AgC₃N₂H₆O (space group P1̄, no. 2) by ML-r2SCAN+rVV10 → Debye temperature 279 K
Eu₃Dy₂Si₃ (space group Cmm2, no. 35) by ML-r2SCAN meta-GGA → Debye temperature 243 K